Ni2Pd3Cu in P-3m1 was studied in ML-r2SCAN, where its interband part of Im ε(ω) at a photon energy of 0.5 eV equals 85.
Within ML-r2SCAN, NbNi$_6$Sb in Pmm2, orthorhombic is found to have an interband part of Im ε(ω) at a photon energy of 0.5 eV of 64.